Approximate values from a learned model:

| Compound | Space group | Case | Method | Remark | Result |
|---|---|---|---|---|---|
| niobium (110) contact to molybdenum ditelluride monolayer | - | - | ML-r2SCAN+rVV10 with HSE06 band edges | this method failed a lab check | n-type Schottky barrier 0.62 eV |
| Ta3Zn8CuSn2Mo2 | P63mc | - | ML-DFT-r2SCAN | - | formation energy per atom -0.04 eV/atom |
| ScTcGe₃ (scandium technetium germanide) | Pm3̄n | (110) surface plane | ML-DFT-r2SCAN | - | electron work function 4.21 eV |
| film of niobium (110) on tantalum pentoxide (100) (B-type pentoxide type) | - | - | ML-r2SCAN+rVV10 | this method failed a lab check | ideal work of separation (W_sep) 2.40 J m-2 |
| zinc metavanadate (101̄) (C2/m) on top of alumina (100) (C2/m) | - | - | ML-r2SCAN+rVV10 with HSE06 band edges | - | valence band offset of ZnV₂O₆ with respect to Al₂O₃ -0.47 eV |
| Cs₂SeOF₄ | Cmcm | temp. 300 K | ML-DFT-r2SCAN | - | lattice thermal conductivity κ_pure of isotopically pure material 0.69 W/m·K |
| MgSTe (Te content 62.5%)/CdSTe (Te content 12.5%) heterojunction, strained to Si₀.₅Ge₀.₅ (110) | - | - | ML-HSE06 with spin–orbit coupling | this method failed a lab check | conduction band offset of CdS₀.₈₇₅Te₀.₁₂₅ with respect to MgS₀.₃₇₅Te₀.₆₂₅ -0.83 eV |
| Li2O2 | P-62m | - | ML-r2SCAN0 | without LO-TO splitting | highest phonon wavenumber at q = 0 (without LO–TO splitting) 961 cm-1 |
| Ag₂PbSe₂ (silver lead selenide) | P2/m | neutral Se vacancy, Se-rich limit | ML-r2SCAN+rVV10 | - | formation enthalpy 1.70 eV |
| Sr₂BiV₃O₁₁ (strontium bismuth vanadium oxide) | P1̄ | La dopant on a Sr site | ML-DFT-HSE06 | further charges may be stable | (+/0) level relative to the valence band maximum 2.95 eV |
| SrGe(BO3)2 | R-3 | - | ML-DFT-r2SCAN | - | low-frequency dielectric constant 9.0 |
| CsKAlGaTe₃ | Pm | - | ML-DFT-r2SCAN | - | mh* 0.89 m0 |
| Hf₁₄ZrTa₇N₂₁ (hafnium zirconium tantalum nitride) | P4/mmm | (101) surface plane | ML-DFT-r2SCAN | - | surface energy 1.93 J m-2 |
| calcium digermanide contact on diamond (110) | - | - | ML-r2SCAN with HSE06 band edges | this method failed a lab check | n-type Schottky barrier 4.17 eV |
| TlPbCrCl₆ (thallium lead chromium chloride) | P312 | - | ML-r2SCAN+U | without LO-TO splitting | highest phonon wavenumber at q = 0 (without LO–TO splitting) 313 cm-1 |
| (112̄1) Ho₃U₂In₆Ga₃Sn₃ surface | P6̄2m | - | ML-DFT-r2SCAN | - | surface energy 0.88 J m-2 |
| Al8MoPb3O18 | P-31m | - | ML-DFT-r2SCAN | - | electron band mass 6.2 m0 |
| Li₂Ni₅MnO₈ (lithium nickel manganese oxide) | Fmm2 | - | ML-PBEsol+U | - | low-frequency dielectric constant 15.5 |
| barium iodide | P3m1 | - | ML-DFT-r2SCAN | - | ion-clamped dielectric constant (r²SCAN) 3.59 |
| amorphous HfO₂/Y₂O₃-doped SiO₂ (14.4 mol% HfO₂ and 10.5 mol% Y₂O₃) | - | - | ML-DFT-r2SCAN | a learned potential made the glass | total dielectric constant (electronic + ionic) 7.39 |
| tantalum (100) (Im3̄m) on top of niobium diantimonide (101̄) (C2/m) | - | - | ML-r2SCAN+rVV10 | this method failed a lab check | separation work 2.82 J m-2 |
| K5NaY3Np2Se12 | P2/m | - | ML-r2SCAN+rVV10 | - | B0 33.5 GPa |
| ruthenium containing dissolved antimony at 400 kelvin | - | - | ML-DFT-r2SCAN | - | grain boundary segregation free energy -0.82 eV |
| intermetallic V₅RhPt₄ | P4/mmm | - | ML-DFT-r2SCAN | - | formation energy per atom -0.58 eV/atom |
| a-SiO₂/(Y,Sc)Ox/a-HfO₂ (Y:Sc = 75:25 in the interlayer) | - | - | ML-DFT-r2SCAN | a learned potential made the glass; this method failed a lab check; the HfO2 is largely crystalline | threshold voltage shift -0.332 V |
| MnMo₂O₅(SeO₃)₂ | P1̄ | - | ML-r2SCAN+rVV10 | without LO-TO splitting | highest phonon wavenumber at q = 0 (without LO–TO splitting) 977 cm-1 |
| Pb(001) on ZrO2-ended BaZrO3(001) (cubic perovskite structure) | - | - | ML-r2SCAN+rVV10 with HSE06 band edges | - | n-type Schottky barrier 1.73 eV |
| Y₂Sc₁₀GaNi₁₈Pt | Cmmm | - | ML-DFT-r2SCAN | - | B0 130 GPa |
| iridium containing dissolved potassium at 700 kelvin | - | - | ML-DFT-r2SCAN | - | grain boundary segregation free energy -2.11 eV |
| antimony (011̄2) contact to zirconium triselenide monolayer | - | - | ML-r2SCAN+rVV10 with HSE06 band edges | this method failed a lab check | n-type Schottky barrier 0.42 eV |
| Fe₇₁Si₂₉ metallic glass | - | - | ML-DFT-r2SCAN | a learned potential made the glass | density 6.74 g cm⁻³ |
| C10H8O8Zn | C2/c | - | ML-DFT-HSE06 | - | predicted VBM–CBM gap 3.67 eV |